None of the values below was calculated or measured; each is a machine-learned estimate of what the named method would yield. Some random noise has been added.

Going by ML-r2SCAN, the segregation energy per dopant atom for Bi on the Si sublattice at the plane of contact between ZrSi and Si (110) (remark: an idealized interface) should be -0.69 eV.
When an extra Mn atom between lattice sites at the interface that Si (110) forms with Sr (remark: an idealized interface) is treated with ML-r2SCAN, the interface segregation energy is about -1.9 eV.
For a single Na interstitial at the boundary between Si (111) and a film of Nb$_{3}$Ir (remark: an idealized interface), we find the ML-r2SCAN segregation energy per dopant atom to be -1.8 eV.
The entry for a substitutional Sb atom placed at the Lu$_{3}$Si$_{5}$ (AlB2 type with ordered vacancies)-on-Ge (111) interface (remark: an idealized interface) records the ML-r2SCAN bulk-to-interface segregation energy as about -1.26 eV.
The ML-r2SCAN value of the minimum segregation energy (interface minus semiconductor interior, at the most favourable site) for an extra Zn atom between lattice sites at the interface of a-Y$_{2}$O$_{3}$ on Si (100) (remark: an idealized interface; a learned potential made the glass) is -1.1 eV.
The short answer is that the ML-r2SCAN segregation energy for the C_i defect at an interface site in the AuSn/Si (100) stack (remark: an idealized interface) is about -1.5 eV.
For the segregation energy (best interface site versus semiconductor bulk, negative values favour pile-up) of interstitial Zn at the junction of ReSi and Si (111) (remark: an idealized interface), ML-r2SCAN yields -1.6 eV.
For the segregation energy (minimum dopant energy over interface sites minus its energy within the semiconductor) for a substitutional Te atom located at the Si (111)/ErAu boundary (remark: an idealized interface), the ML-r2SCAN value is -1.87 eV.
The short answer is that the ML-r2SCAN interfacial segregation energy (energy at the preferred interface site, taking the semiconductor interior as zero) for Li at an interstitial site sitting between the CaGe$_{2}$ film and the Si (111) surface (remark: an idealized interface) is -0.12 eV.
System: one vanadium atom in an interstitial position placed at the Na-on-Ge (110) interface (remark: an idealized interface); functional: ML-r2SCAN; energy of segregation (dopant at the optimal interface site minus dopant in the semiconductor): -2.5 eV.
For the H interstitial located at the Si (110)/HfGe boundary (remark: an idealized interface), ML-r2SCAN gives the segregation energy as about -1.05 eV.
The segregation energy (minimum dopant energy over interface sites minus its energy within the semiconductor) obtained with ML-r2SCAN for TiNi$_{2}$Ga (relaxed from COD 1522461) on Si (100) with a single Ga atom replacing Si at the interface (remark: an idealized interface) is about -0.61 eV.
If ML-r2SCAN is used for substitutional Sn at the plane of contact between YPt$_{3}$ and Ge (111) (remark: an idealized interface), the resulting energy of segregation (dopant at the optimal interface site minus dopant in the semiconductor) is about -0.6 eV.
Property: interfacial segregation energy; system: a single H interstitial at the interface between Gd$_{5}$Si$_{3}$ and Ge (111) (remark: an idealized interface); ML-r2SCAN value: -1.8 eV.
The value we adopt for the ML-r2SCAN dopant segregation energy of substitutional Sb on the Ge site at the plane of contact between LaS and Ge (100) (remark: an idealized interface) is -1.3 eV.
We report the ML-r2SCAN segregation energy (negative when the best interface site is more stable than a site inside the semiconductor) for substitutional S on the Si site at the buried interface of WNi$_{4}$ (relaxed from COD 1523560)-covered Si (100) (remark: an idealized interface) as -1.75 eV.
Applied to one Zn atom in place of a host Si atom at the WNi$_{4}$ (relaxed from COD 1523560)/Si (110) interface (remark: an idealized interface), ML-r2SCAN gives the segregation energy as -1.45 eV.
